ML-r²SCAN predicts that Ni3VY15Te7 (Imm2) has an imaginary dielectric function ε_2 (interband only) at 5 eV of 8.1.

ML-r²SCAN gives SnPd4Sc5 (P4/mmm) an imaginary dielectric function ε_2 (interband only) at 5 eV of 13.

ML-r²SCAN predicts that AlW2V2 (C2/m) has an imaginary dielectric function ε_2 (interband only) at 5 eV of 14.

ML-r²SCAN predicts that GaIn2Mg (Cmcm) has an imaginary dielectric function ε_2 (interband only) at 5 eV of 1.3.